Rough figures, taken from calculations and perturbed at random

monoclinic HfO2 in P21/c, Si on Hf's site next to interstitial Cu by approximate hybrid DFT (HSE06) -> binding energy (positive if they attract) (Si_Hf(+1) + Cu_i(+2) → Si_Hf–Cu_i(+3)) 1.02 eV
alpha-aluminum oxide in R3̄c, vacancy–Cl complex (Vac(Al)–Cl(O)) by approximate hybrid DFT (HSE06) (remark: Cl_O–v_Al can rearrange into a lower defect; v_Al can rearrange into a lower defect) -> binding energy (positive if they attract) (Cl_O(+1) + v_Al(-3) → Cl_O–v_Al(-2)) 2.68 eV
diamond cubic silicon, Mn–B complex (Mnᵢ–B(Si)) by approximate hybrid DFT (HSE06) -> binding energy (positive if they attract) (between neutral defects) 1.2 eV
ordered Hf₀.₅Zr₀.₅O₂ in Pc, H–Y complex (Hᵢ–Y(Hf)), ordered alloy by approximate hybrid DFT (HSE06) -> binding energy (positive if they attract) (Y_Hf(0) + H_i(+1) → Y_Hf–H_i(+1)) 0.32 eV
c-indium(III) oxide, vacancy–Ga complex (Vac(In)–Ga(In)) by approximate hybrid DFT (HSE06) -> transition level above valence band (-1/-3) 2.48 eV
beta-silicon carbide, substitutional Be on the Si site (Be(Si)) by approximate hybrid DFT (HSE06) -> transition level above valence band (-1/-2) 1.47 eV
wurtzite GaN in P63mc, Be on Ga's site next to interstitial F by approximate hybrid DFT (HSE06) (remark: Be_Ga–F_i(+1) can rearrange into a lower defect; Be_Ga–F_i can rearrange into a lower defect) -> transition level above valence band (+1/0) -0.32 eV
wurtzite AlN in P63mc, Si on Al's site next to Si on Al's site by approximate hybrid DFT (HSE06) -> binding energy (positive if they attract) (Fermi level at mid-gap) -0.25 eV
monoclinic gallium(III) oxide, Zn–Al complex (Zn(Ga)–Al(Ga)) by approximate hybrid DFT (HSE06) -> transition level above valence band (+1/0) 0.41 eV
monoclinic ZrO2 in P21/c, Si on Zr's site next to interstitial F by approximate hybrid DFT (HSE06) (remark: the host may rearrange around Si_Zr–F_i(0); Si_Zr–F_i can rearrange into a lower defect; the host may rearrange around F_i(0); F_i can rearrange into a lower defect) -> binding energy (positive if they attract) (Si_Zr(0) + F_i(0) → Si_Zr–F_i(0)) 1.19 eV
hexagonal boron nitride in P6₃/mmc, Ruᵢ diffusion, q = +2 by approximate DFT (r2SCAN) -> migration barrier (within the (0 0 1) plane) 2.33 eV
rutile germania in P4₂/mnm, N–N complex (N(O)–N(O)) by approximate hybrid DFT (HSE06) -> binding energy (positive if they attract) (N_O(0) + N_O(+3) → N_O–N_O(+3)) 2.79 eV
C in Fd-3m, O on C's site by approximate hybrid DFT (HSE06) -> transition level above valence band (+1/0) 1.65 eV
zinc-blende GaAs in F-43m, Mg on Ga's site next to a vacancy of As by approximate hybrid DFT (HSE06) (remark: v_As can rearrange into a lower defect) -> binding energy (positive if they attract) (Mg_Ga(-1) + v_As(+1) → Mg_Ga–v_As(0)) 0.81 eV
cubic scandia, vacancy–vacancy complex (Vac(O)–Vac(O)) by approximate hybrid DFT (HSE06) -> binding energy (positive if they attract) (v_O(+2) + v_O(+2) → v_O–v_O(+4)) -1.19 eV
hcp titanium in P6₃/mmc, Heᵢ diffusion by approximate DFT (r2SCAN) -> migration barrier (in all three dimensions) 0.74 eV